{"formula": "Ca3VN3 (001) grown on ε-GaSe (0001)", "xc": "ML-r2SCAN+rVV10", "remark": "this method failed a lab check", "work of separation [J/m²]": 0.52}